Pb3Sn/a-Al2O3 gate stack, with 4.5 O/nm² at the interface
functional: ML-r2SCAN meta-GGA
remark: a learned potential made the glass; this method failed a lab check
EWF: 4.85 eV

SbTa/a-HfSiO4 gate stack, with 7 O/nm² at the interface
functional: ML-r2SCAN meta-GGA
remark: a learned potential made the glass; this method failed a lab check
EWF: 5.02 eV

NiTa on amorphous HfO2 with 7 O/nm² between them
functional: ML-r2SCAN meta-GGA
remark: a learned potential made the glass; this method failed a lab check
EWF: 4.25 eV

Zr3Ni/a-SiO2 gate stack
functional: ML-r2SCAN meta-GGA
remark: a learned potential made the glass; this method failed a lab check
EWF: 3.61 eV

YIr on amorphous SiO2
functional: ML-r2SCAN meta-GGA
remark: a learned potential made the glass; this method failed a lab check
EWF: 3.32 eV

crystalline HfTi/a-ZrO2 gate stack
functional: ML-r2SCAN meta-GGA
remark: a learned potential made the glass; this method failed a lab check
EWF: 3.58 eV

crystalline Ta3Ir on amorphous ZrO2 with 7 O/nm² between them
functional: ML-r2SCAN meta-GGA
remark: a learned potential made the glass; this method failed a lab check
EWF: 4.02 eV

V3Si/a-ZrO2 gate stack, with 4.5 O/nm² at the interface
functional: ML-r2SCAN meta-GGA
remark: a learned potential made the glass; this method failed a lab check
EWF: 4.09 eV

crystalline Hf3OsC4 on amorphous Al2O3
functional: ML-r2SCAN meta-GGA
remark: a learned potential made the glass; this method failed a lab check
EWF: 4.09 eV

La3W/a-ZrO2 gate stack
functional: ML-r2SCAN meta-GGA
remark: a learned potential made the glass; this method failed a lab check
EWF: 3.57 eV

crystalline Ti3Al/a-HfO2 gate stack, with 7 O/nm² at the interface
functional: ML-r2SCAN meta-GGA
remark: a learned potential made the glass; this method failed a lab check
EWF: 3.73 eV

In3Sc/a-ZrO2 gate stack
functional: ML-r2SCAN meta-GGA
remark: a learned potential made the glass; this method failed a lab check
EWF: 3.71 eV

Ir3Zr/a-HfO2 gate stack, with 2 O/nm² at the interface
functional: ML-r2SCAN meta-GGA
remark: a learned potential made the glass; this method failed a lab check
EWF: 4.49 eV

Ba3Re/a-ZrO2 gate stack
functional: ML-r2SCAN meta-GGA
remark: a learned potential made the glass; this method failed a lab check
EWF: 3.52 eV

In3Al/a-HfO2 gate stack
functional: ML-r2SCAN meta-GGA
remark: a learned potential made the glass; this method failed a lab check
EWF: 3.74 eV

Au3Ti/a-Al2O3 gate stack, with 4.5 O/nm² at the interface
functional: ML-r2SCAN meta-GGA
remark: a learned potential made the glass; this method failed a lab check
EWF: 5.11 eV

La3Ti/a-SiO2 gate stack
functional: ML-r2SCAN meta-GGA
remark: a learned potential made the glass; this method failed a lab check
EWF: 3.13 eV

Nb3Zr/a-HfSiO4 gate stack
functional: ML-r2SCAN meta-GGA
remark: a learned potential made the glass; this method failed a lab check
EWF: 3.99 eV

crystalline Pt3Ni/a-Al2O3 gate stack, with 4.5 O/nm² at the interface
functional: ML-r2SCAN meta-GGA
remark: a learned potential made the glass; this method failed a lab check
EWF: 6.26 eV

crystalline MoTiN2/a-ZrO2 gate stack, with 4.5 O/nm² at the interface
functional: ML-r2SCAN meta-GGA
remark: a learned potential made the glass; this method failed a lab check
EWF: 5.01 eV

Pb3Ru/a-HfO2 gate stack
functional: ML-r2SCAN meta-GGA
remark: a learned potential made the glass; this method failed a lab check
EWF: 4.14 eV

Zr3Mg/a-Al2O3 gate stack
functional: ML-r2SCAN meta-GGA
remark: a learned potential made the glass; this method failed a lab check
EWF: 3.49 eV

Sb/a-ZrO2 gate stack
functional: ML-r2SCAN meta-GGA
remark: a learned potential made the glass; this method failed a lab check
EWF: 4.52 eV

Re3Mo/a-HfO2 gate stack
functional: ML-r2SCAN meta-GGA
remark: a learned potential made the glass; this method failed a lab check
EWF: 3.99 eV